Neither calculated nor measured, every value below is a machine-learned model's estimate of what the named method would find. Some random noise has been added.

Using ML-estimated HSE06, we find that the defect-pair binding energy (all species neutral, positive for attraction) for the W-on-Ga substitution as a nearest neighbour of the Si_Ga substitutional defect in zinc-blende GaSb is about 0.58 eV.
Estimated film-substrate work of separation (including relaxation, with the impurity remaining on the surface where it is more stable) for Cu(001) on TiO2-ended BaTiO3(001) (cubic perovskite structure) with 0.54 ML of O where the two meet (remark: not checked against measurements) (ML-estimated r2SCAN): about 0.5 J/m².
If ML-estimated r2SCAN is used for the amorphous Al0.6Nd0.4O1.5/Si(001) interface with one Cr atom in an interstitial position (remark: an idealized interface; a learned potential made the glass), the resulting interface segregation energy (lowest-energy interface site minus semiconductor bulk site) is 0.01 eV.
ML-estimated r2SCAN+rVV10 predicts the work of separation (relaxed, with the impurity staying on whichever surface gives the lower energy) for the Ag(111)/OsO2(101) (rutile structure) boundary decorated with 6.1 atoms of Cr per square nanometre (remark: this method has passed no lab check, and failed one on pairs that react) to be about 1.75 J/m².
In this work, the pairwise binding energy for one Y atom in place of a host Ge atom as a nearest neighbour of the Fe interstitial in SiGe (remark: all defects neutral) at the ML-estimated HSE06 level is 2.15 eV.
ML-estimated r2SCAN+rVV10 relaxed work of adhesion for Rh(111)/rutile-type OsO2(101) with 1.1e15 atoms/cm² of Cl between film and substrate (remark: this method has passed no lab check, and failed one on pairs that react): 1.7 J/m2.
The table lists the ML-estimated HSE06 binding energy (cost of moving the two defects far apart, all species neutral) for a pair of adjacent defects in SiGe, ordered as zinc blende (the real alloy is random) comprising the Nb interstitial and Mn occupying one Ge site as 2.9 eV.
Method: ML-estimated HSE06; property: defect-defect binding energy; structure: a defect pair in SiGe (F-43m) with a vacant Si site next to the O-on-Ge substitution (remark: all defects neutral); value: about 1.72 eV.
The energy of segregation (dopant at the optimal interface site minus dopant in the semiconductor) obtained with ML-estimated r2SCAN for In on a host lattice site at the interface of Cr3Ga on Si(110) (remark: an idealized interface) is -0.60 eV.
